Neural-network predictions for possibly hypothetical materials:

ML-r2SCAN+rVV10 gives Rb2HfTeSe2 [Cmcm] a valence-band separation E_v1 − E_v2 of 0.33 eV.

ML-r2SCAN+rVV10 gives H10C7N2O6 [Pmmn, orthorhombic] a valence-band separation E_v1 − E_v2 of 0.00 eV.

ML-r2SCAN+rVV10 predicts that C3H4FN9O3 [P-1] has a valence-band separation E_v1 − E_v2 of 0.03 eV.

ML-r2SCAN gives BaHgNb2O7 [P-1, triclinic] a valence-band separation E_v1 − E_v2 of 0.06 eV.

ML-r2SCAN+rVV10 predicts that Ba3Al2S6 [C2/c, monoclinic] has a valence-band separation E_v1 − E_v2 of 0.01 eV.

ML-r2SCAN+rVV10 predicts that RbAg2OBr [P2/m, monoclinic] has a valence-band separation E_v1 − E_v2 of 0.04 eV.

ML-r2SCAN predicts that La2SiO4(CO3) [P-1] has a valence-band separation E_v1 − E_v2 of 0.08 eV.

ML-r2SCAN+rVV10 gives RbLa5C2Cl10 [P21/c, monoclinic] a valence-band separation E_v1 − E_v2 of 0.00 eV.